| crystal | space group | theory | remark | result |
|---|---|---|---|---|
| MnCaGa2O5 | No. 187 | ML-r²SCAN+U | - | incompressibility 144 GPa |
| amorphous Sn0.77Zn0.12Na0.11O1.71 | - | ML-DFT-r2SCAN | a learned potential made the glass | static dielectric constant 14.0 |
| amorphous Si84B16 oxynitride with 51% N | - | ML-r²SCAN+rVV10 | a learned potential made the glass | mass density 2.60 g/cm³ |
| Mg4Sn3Ba3 | No. 11 | ML-DFT-r2SCAN | - | predicted band gap 0.00 eV |